formula	symmetry	case	method	remark	result
BeGaAlTiO₆	Cm, No. 8	Al–Be antisite pair, charge: 0	ML-r2SCAN	-	energy to exchange two nearby atoms 0.16 eV
In₂O₅	I4/m, No. 87	-	ML-r2SCAN and r2SCAN+rVV10	-	electronic permittivity 4.03
junction between SrZrₓSn₁₋ₓO₃ (x = 0.25) and SrHfₓSn₁₋ₓO₃ (x = 0.25) grown on BaTiO₃(001)	-	-	an ML model of a dielectric-dependent hybrid+SOC	this method failed a lab check	hole barrier from the first layer into the second 0.02 eV
MgRu₄Ni	P6/mmm, No. 191	-	ML-r2SCAN	-	energy of formation 0.11 eV per atom
La₃Ce₂Y₃Se₁₂	P2₁/m, No. 11	(10-3) surface plane	ML-r2SCAN	-	surface energy 0.60 J/m²
ScOF	P4₂/m, No. 84	(121) surface plane, from the bulk band edges	ML-r2SCAN	-	ionization potential 7.56 eV
hexagonal V₂GaC(0001) deposited on hexagonal Mo₂GaC(0001)	-	-	ML-r2SCAN+rVV10	this method failed a lab check	work of separation 5.96 J/m²
Mg₂Sc₂O₅	P-1, No. 2	-	ML-r2SCAN	-	energy of formation -3.42 eV per atom
Al₃Pd/Al₂O₃	-	-	ML-r2SCAN	a learned potential made the glass	unrelaxed work of separation 1.61 J/m²
TbOBr	P4/nmm, No. 129	(001) surface plane, from the bulk band edges	ML-r2SCAN	4f levels left out	ionization potential 7.43 eV
rhombohedral NiTiO₃(0001) deposited on cubic LiI(100)	-	-	ML-r2SCAN+rVV10	this method failed a lab check	work of separation 0.84 J/m²
ZnAl₂Se₄	P3m1, No. 156	at 300 K	ML-r2SCAN	-	isotopically pure lattice thermal conductivity 5.9 W/(m K)
La₄PtSe₃	R-3m, No. 166	-	ML-r2SCAN+rVV10	-	estimated band gap 0.00 eV
CuPd(110) in contact with LiF(001)	-	-	ML-r2SCAN+rVV10 with HSE06 band edges	-	electron barrier 6.39 eV
ErAs on BAs(001)	-	-	ML-r2SCAN	-	interface energy 1.12 J/m²
SnSe2	C2/m	neutral Se vacancy, Se-rich	ML-r2SCAN+D4	-	defect formation energy 1.36 eV
Mg₆MnVO₈	Pnma, No. 62	-	ML-r2SCAN+U	-	mean electron mass 0.39 electron masses
In4Ge3O12	P1	neutral O vacancy, O-rich	ML-r2SCAN	-	defect formation energy 3.50 eV
Ca₃Pb₂O₇	Cmc2₁, No. 36	(100) surface plane, from the bulk band edges	ML-r2SCAN	-	ionization potential 5.03 eV
PdVBi2	Ibam	-	ML-r2SCAN+rVV10	-	estimated band gap 0.00 eV
Si₀.₇₇Al₀.₁₆B₀.₀₇O₁.₈₉ glass	-	-	ML-r2SCAN+rVV10	a learned potential made the glass	density 2.25 g/cm³
amorphous Mg59Si26Y15 oxide	-	-	ML-r2SCAN	a learned potential made the glass	formation energy -3.06 eV/atom
Si₀.₅₆As₀.₄₄ glass	-	-	ML-r2SCAN+rVV10	a learned potential made the glass	density 3.76 g/cm³
CsKHfO₃	Pnma, No. 62	-	ML-HSE06 with spin-orbit coupling where it matters, over all directions	-	mean electron mass 0.50 electron masses
Tl₂BiP₂S₇	C2/c, No. 15	-	ML-r2SCAN+rVV10	-	bulk modulus 22.9 GPa
Pt₃Sn(111) in contact with YF₃(001)	-	-	ML-r2SCAN+rVV10	this method failed a lab check	work of separation 0.65 J/m²
silicon tantalum lanthanum oxynitride glass (Ta/(Si+Ta+La) = 0.26, La/(Si+Ta+La) = 0.11, N/(N+O) = 0.19)	-	-	ML-r2SCAN	a learned potential made the glass	estimated gap with tail states 2.88 eV
Ru alloyed with H (T = 400 K)	-	-	ML-r2SCAN	-	free energy of segregation to grain boundaries -0.53 eV
BaAgGe	P6₃/mmc, No. 194	Ba–Ag antisite pair, charge: 0	ML-r2SCAN	-	energy to exchange two nearby atoms 2.64 eV
Cs2NaNiPd2RhTe6	C2/m	-	ML-r2SCAN+rVV10	-	bulk modulus 32.0 GPa
Sr₂Y₄Mg₃Fe₃C₃	P1, No. 1	-	ML-r2SCAN, quasi-harmonic to first order	-	mean linear thermal expansion at 300 K by r2SCAN 11.3 10⁻⁶/K
LiMg2Sn	P63/mmc	(10-10) surface	ML-PBEsol	-	surface energy 0.58 J/m²